Calculated results with some random noise added

Compound & Symmetry & System & Theory & Remark & Result \\
\hline
GaP & - & Pd in interstitial configuration, q = 0, zinc-blende & approximate HSE06 & - & migration energy (in all three dimensions) 0.26 eV \\
wurtzite BeO & - & diffusing Si interstitials [+4] & approximate HSE06 & In r2SCAN another form that isn't compact lies up to 0.5 eV below the one that the barrier counts from & rate-limiting migration barrier (within the (0 0 1) plane) 2.41 eV \\
HfZrO4 & Pc & Al_Hf substitutional defect as a nearest neighbour of the Al_Zr substitutional defect, an ordered alloy & approximate HSE06 & the host may rearrange around Al_Hf–Al_Zr(0); the host may rearrange around Al_Hf(+1); the host may rearrange around Al_Zr(+1) & binding energy (positive if they attract) (Fermi level at the host's own trapped hole's level) 0.46 eV \\
alpha-quartz SiO2 & - & As_Si-C_Si complex & approximate HSE06 & - & complex binding energy for total charge +1 0.48 eV \\
GeO2 & P42/mnm & interstitial H diffusion, rutile, charge +1 & approximate r2SCAN & - & migration enthalpy (along [0 0 1]) 0.76 eV \\
monoclinic ZrO2 & - & C substituting for O and Ga on the Zr sublattice side by side & approximate HSE06 & the host may rearrange around C_O–Ga_Zr(+5); C_O–Ga_Zr(+5) may not be converged; C_O(+6) may not be converged & binding energy of the complex formed via C_O(+6) + Ga_Zr(-1) → C_O–Ga_Zr(+5) 2.87 eV \\
monoclinic Ga2O3 & - & Ge_Ga-N_O pair & approximate HSE06 & - & +1/0 charge-state transition energy above the VBM 1.46 eV \\
hafnon, HfSiO4 & - & B_Si-B_Si pair & approximate HSE06 & the host may rearrange around B_Si–B_Si(+1); a lower state of B_Si–B_Si(+1) may be missing & pair binding energy at total charge +1 1.55 eV \\
diamond cubic Si & - & C_Si-N_i pair & approximate HSE06 & - & binding energy (positive if they attract) (between neutral defects) 0.56 eV \\
polar orthorhombic HfO2 & - & F_O-N_O pair & approximate HSE06 & - & binding energy (positive if they attract) (F_O(+1) + N_O(0) → F_O–N_O(+1)) -0.08 eV \\
3C-SiC & - & Be on Si's site & approximate HSE06 & - & energy of the 0/-1 transition above the valence band top 0.48 eV \\
bulk hexagonal BN & - & vacancy of B next to a vacancy of N & approximate HSE06 & the host may rearrange around v_B–v_N(+1); v_B can rearrange into a lower defect & binding energy of the +1 complex 3.35 eV \\
ZnO & - & F_O–V_O complex with charge +3, wurtzite & approximate r2SCAN & The guest and the vacancy have formal charges of one sign, so they may repel, and be kept together only by the definition; The lowest form's or the saddle's largest moves, in the smaller cell and then in HSE06, add up to over 0.8 Å, so HSE06's value is less sure & migration enthalpy (within the (0 0 1) plane) 1.31 eV \\
α-Al2O3 & - & 1NN complex of Ca substituting for Al with one H atom in an interstitial position & approximate HSE06 & - & reaction energy gain for Ca_Al(0) + H_i(+1) → Ca_Al–H_i(+1) 0.54 eV \\
diamond-cubic Ge & Fd-3m & S on Ge's site next to Si on Ge's site & approximate HSE06 & - & pair binding energy (S_Ge(+1) + Si_Ge(0) → S_Ge–Si_Ge(+1)) 0.3 eV \\
SnO2 & P42/mnm & Co interstitial in charge state +2, rutile, unpaired electrons: 3 & approximate HSE06 & - & activation energy for migration (along [0 0 1]) 0.37 eV \\